Machine-learning estimates, not calculations

estimated r2SCAN+rVV10 gives the AgBr(111)/NaErS2(0001) interface a W_sep of 1.1 J m⁻².
estimated r2SCAN+rVV10 gives the TiB2(0001)/GdAlO3(110) interface (remark: this method failed a lab check: work of separation) a W_sep of 2.78 J m⁻².
estimated r2SCAN+rVV10 predicts that Fd-3m CoCr2O4(100) on F-43m GaSb(100) has a W_sep of 1.67 J m⁻².
estimated r2SCAN+rVV10 gives P63/mmc Dy(10-10) on Pm-3m LaZn(110) a W_sep of 1.91 J m⁻².
estimated r2SCAN+rVV10 predicts that the WSi2(001)/ScNiBi(110) interface (remark: this method failed a lab check: work of separation) has a W_sep of 2.41 J m⁻².
estimated r2SCAN+rVV10 gives the Re(10-10)/Ni2Si(101) interface a W_sep of 4.82 J m⁻².
estimated r2SCAN+rVV10 predicts that the Au(100)/LaZn5(10-10) interface has a W_sep of 2.9 J m⁻².
estimated r2SCAN+rVV10 predicts that I4/mmm ZrH2(101) on C2/c SrAl4O7(110) (remark: this method failed a lab check: work of separation) has a W_sep of 1.48 J m⁻².